Estimates, from a fitted model

ML-estimated thermal conductivity [W/m·K]
Rh<sub>5</sub>ErS = 19.1
Na<sub>9</sub>HoS<sub>6</sub> = 2.23
Sr<sub>5</sub>Zn<sub>4</sub>CuSe<sub>8</sub>S<sub>2</sub> = 0.83
Cu<sub>0.55</sub>Ag<sub>0.4</sub>Al<sub>0.2</sub>In<sub>0.8</sub>Te<sub>2</sub> = 1.21
Zn<sub>0.84</sub>Be<sub>0.0376</sub>Cd<sub>0.0024</sub>Mg<sub>0.12</sub>Se [#216] = 3.87
LaAsSe2O = 1.45
HgHBrO<sub>4</sub> = 0.84
Ag8GeO6 = 0.96
HfCoN = 9.0
Zr<sub>3</sub>Sb<sub>4</sub>S<sub>3</sub> = 7.8
Ho<sub>1.99</sub>Ni<sub>0.01</sub>O<sub>3</sub> = 8.5
KHo(WO<sub>4</sub>)<sub>2</sub> = 2.89
K₃CeF₆ = 1.49
Pd5(GeSb)2 = 12.6
S<sub>0.95</sub>O<sub>0.05</sub> = 1.73
CeNb6Ru4Au4P12 = 2.95
Zr<sub>3</sub>Cu<sub>4</sub>S<sub>10</sub> [#69] = 1.54
RbPrO<sub>2</sub> = 2.57
SAgMg = 1.22
PDyIr = 7.5
Ba<sub>0.84</sub>Ca<sub>0.16</sub>F<sub>2</sub> = 2.65
SrY<sub>3</sub>Al<sub>2</sub>In<sub>5</sub>Te<sub>16</sub> = 0.53
Ga3.89C2.71N0.29 = 5.7
KGd(CrO4)2 = 3.00
Eu<sub>3</sub>ReO<sub>8</sub> = 3.29
Nd2Zr1.98Ti0.02O7 = 1.88
Sr<sub>7</sub>Li<sub>2</sub>CaAl<sub>4</sub>P<sub>10</sub> = 1.62
Pt<sub>3.012</sub>As<sub>0.068</sub>Ge<sub>0.9108</sub>Sn<sub>0.0092</sub> = 1.49
SmIn3S4 = 1.29
Y0.23Ti0.77O1.926 = 2.12
KNaNbH<sub>5</sub>O = 1.67
Cs0.2Rb0.8VO3 = 1.37